Machine-learning estimates, not calculations

We ran ML-r2SCAN+rVV10 on the Mo-terminated Mo3Si(110)–CuZn(110) interface (remark: this method has passed no lab check, and failed one on pairs that react) and found that its work of separation is 4.1 J/m².
When MoB2(10-14) on a BaTe3(101) substrate is calculated with ML-r2SCAN+rVV10 (remark: this method failed a lab check: work of separation), the work of separation is 1.5 J/m².
We ran ML-r2SCAN+rVV10 on Ti2AlN(0001) on a NiAs(10-11) substrate and found that its work of separation is 4.5 J/m².
When Li3PO4(100) on a Cu3AsS4(110) substrate is calculated with ML-r2SCAN+rVV10, the work of separation is 0.3 J/m².